Machine-learning estimates for possibly hypothetical materials (not calculations):

The Ta–Pb antisite pair in ScTaPb (P-62m, no. 189) (charge: 0) was studied in ML-DFT-r2SCAN, where its E_f (close antisite pair) equals 1.4 eV. Within ML-DFT-r2SCAN, the Rb–Ca antisite pair in Rb₆CaF₈ (Fm-3m, no. 225) (charge: 0) is found to have an E_f (close antisite pair) of 1.5 eV. Within ML-DFT-r2SCAN, the Zr–Co antisite pair in ZrCoAl (P-62m, no. 189) (charge: 0) is found to have an E_f (close antisite pair) of 2.3 eV. The Sc–Ga antisite pair in SrPt₂GaSc (I-4m2, no. 119) (charge: 0) was studied in ML-DFT-r2SCAN, where its E_f (close antisite pair) equals 0.4 eV. The Ge–Si antisite pair in ordered TiGe₁.₅Si₀.₅ (Pmma, no. 51) (charge: 0) was studied in ML-DFT-r2SCAN, where its E_f (close antisite pair) equals -0.1 eV. Within ML-DFT-r2SCAN, Hf and K on each other's sites in K2HfF6 (C2/c) (charge: 0) is found to have an E_f (close antisite pair) of 2.9 eV. The Ir–Y antisite pair in YIr (Pm-3m, no. 221) (charge: 0) was studied in ML-DFT-r2SCAN, where its E_f (close antisite pair) equals 4.9 eV. Within ML-DFT-r2SCAN, Nb and Zn on each other's sites in ZnNb2(P2O7)3 (P21/c) (charge: 0) is found to have an E_f (close antisite pair) of 1.9 eV. Within ML-DFT-r2SCAN, Fe and Cr on each other's sites in CrFe6Ge6 (P6/mmm) (charge: 0) is found to have an E_f (close antisite pair) of 0.9 eV. Within ML-r2SCAN+rVV10, the Cs–As antisite pair in Cs₂TlAs (Pmma, no. 51) (charge: 0) is found to have an E_f (close antisite pair) of 2.1 eV. Ge and Y on each other's sites in YGeSe (Pnma) (charge: 0) was studied in ML-DFT-r2SCAN, where its E_f (close antisite pair) equals 4.0 eV. Co and Mg on each other's sites in Sc2CoMg (P4/mmm) (charge: 0) was studied in ML-DFT-r2SCAN, where its E_f (close antisite pair) equals 1.0 eV. Ca and Ga on each other's sites in Ca3Ga2As4 (Pnnm) (charge: 0) was studied in ML-r2SCAN+rVV10, where its E_f (close antisite pair) equals 2.3 eV. Within ML-r2SCAN+rVV10, the Sn–S antisite pair in Pd₃Sn₂S₈ (P2/m, no. 10) (charge: 0) is found to have an E_f (close antisite pair) of 2.6 eV. Within ML-DFT-r2SCAN, the Ag–Ge antisite pair in ErAgGe (C2/m, no. 12) (charge: 0) is found to have an E_f (close antisite pair) of 1.2 eV. The C–Zr antisite pair in Zr₇C₂ (C2/m, no. 12) (charge: 0) was studied in ML-DFT-r2SCAN, where its E_f (close antisite pair) equals 7.2 eV.